# Neural-network predictions for materials that may not exist

We ran ML-DFT (r2SCAN) on Au2In3 (P-3m1) and found that its phonon cutoff frequency is 151 1/cm.